Surrogate-model predictions

Calculations on HoMg(100)/aluminum(110) with ML-predicted r2SCAN+rVV10 yield a work of separation of 2.5 J/m^2.
With ML-predicted r2SCAN+rVV10, we obtain for CuZn(110) on YB6(111) (calcium hexaboride structure) (remark: this method has passed no lab check, and failed one on pairs that react) a work of separation of 1.76 J/m^2.
Calculations on P4/mmm SrNb4O6(001) on C2/m BiSe2(100) with ML-predicted r2SCAN+rVV10 (remark: this method failed a lab check: work of separation) yield a work of separation of 1.41 J/m^2.
Calculations on Ag₃Sn(100)/gold(110) with ML-predicted r2SCAN+rVV10 yield a work of separation of 2.08 J/m^2.
Calculations on aluminum(111)/beryllium oxide (0001)A with ML-predicted r2SCAN+rVV10 (remark: this method failed a lab check: work of separation) yield a work of separation of 2 J/m^2.
With ML-predicted r2SCAN+rVV10, we obtain for CuZn(110) in contact with C40-structured vanadium disilicide (11−21) (remark: this method has passed no lab check, and failed one on pairs that react) a work of separation of 2.3 J/m^2.
Calculations on tantalum digermanide (10-11)/iron platinum (001) with ML-predicted r2SCAN+rVV10 yield a work of separation of 4.11 J/m^2.
Calculations on calcium telluride (100)/rubidium hexachloroplatinate (100) with ML-predicted r2SCAN+rVV10 yield a work of separation of 0.19 J/m^2.